crystal	symmetry	theory	C<sub>12</sub> [GPa]
tetragonal Ni<sub>6</sub>AuAl	P4/mmm	ML-r2SCAN meta-GGA	169